Learned estimates of DFT results for real and hypothetical materials.

Within ML-DFT-HSE06, Ag2Te2S3 [P-1] is found to have a predicted energy gap of 0.36 eV.